Machine-learning estimates, not calculations

## cubic V3Sb(110)/distorted antiperovskite Ca3AsN(100)
ML-estimated r2SCAN+rVV10 results
remark: this method failed a lab check: work of separation
work of separation: 2.7 J/m²